Estimated by a model fitted to DFT

Pnma SrRuO3(100) on Fm-3m InTe(111) was studied in ML-r2SCAN+rVV10, where its work of separation W$_{sep}$ equals 1.5 J m-2.